Estimates only: a machine-learned model predicted what each named method would give, and no value below is a calculation or measurement. Some random noise has been added.

The value we adopt for the ML-r2SCAN+rVV10 relaxed work of adhesion of a film of TiN(001) on Ru-ended caesium chloride-type RuSi(111) with an amount of Cl equivalent to 0.57 ML at the interface (remark: this method has passed no lab check, and failed one on pairs that react) is 1.7 J/m2.
For the work of separation for the Ag(111)/Co2Si-type Ni2Si(210) junction incorporating a sheet density of 9.7e14 O atoms per cm² (remark: not checked against measurements), the ML-r2SCAN value is 0.8 J/m².
Based on ML-r2SCAN, the work of separation for Ag(111) in contact with Mn5Si3-type Ti5Si3(10-10) across an interface containing H at a dose of 1.1e15 cm^-2 (remark: not checked against measurements) is estimated at about 1.2 J/m².
For a system consisting of a layer of CuAu(101) on a substrate of rock salt-type NaF(001) with 7.2 atoms/nm² of C sandwiched between them (remark: this method failed a lab check: a work of adhesion's change between two substrates), the ML-r2SCAN+rVV10 work of separation (relaxed, with the impurity staying on whichever surface gives the lower energy) is about 0.3 J/m².
Evaluating the relaxed work of separation (impurity left on the energetically preferred surface) for Os(0001) bonded to B-ended aluminium diboride-type NbB2(0001) with S at a coverage of 1/3 ML in between (remark: this method has passed no lab check, and failed one on pairs that react) with ML-r2SCAN+rVV10 gives about 0.4 J/m2.
Note that the ML-r2SCAN+rVV10 work of separation for W(110) bonded to fluorite-type ThO2(111) with Mg at 0.47 monolayer coverage in between (remark: this method failed a lab check: a work of adhesion's change between two substrates) is about 1.6 J/m².
This section concerns the Al3Sc(111)/MgF2(110) (rutile structure) junction incorporating 8.4 Ti atoms per square nanometre (remark: not checked against measurements), whose relaxed work of separation (impurity left on the energetically preferred surface) in ML-r2SCAN is about 1.0 J/m².
The relaxed separation work for the interface between Tl(0001) and TaN(110) (rock salt structure) containing F at a dose of 2.4e14 cm^-2 (remark: this method has passed no lab check, and failed one on pairs that react), according to ML-r2SCAN+rVV10, is 1.4 J/m².
